| Compound | Symmetry | Theory | Electron effective mass [m₀] |
|---|---|---|---|
| C20H24 | R-3 | ML-r2SCAN+rVV10 | 2.5 |
| AgF3Ge | Cmc21 | ML-r²SCAN | 1.0 |
| O6PuTi2 | P42/n | ML-r²SCAN | 13 |
| Gd3BiMnTi3O14 | R-3m | ML-r²SCAN | 3 |
| BaSeSnTe | Pmm2 | ML-r²SCAN | 0.22 |
| Ca2RaTe3 | Immm | ML-r2SCAN+rVV10 | 0.4 |
| Cl2S2Zn3 | P-4m2 | ML-r²SCAN | 0.3 |
| F5SbSi | C2/c | ML-r2SCAN+U | 1.5 |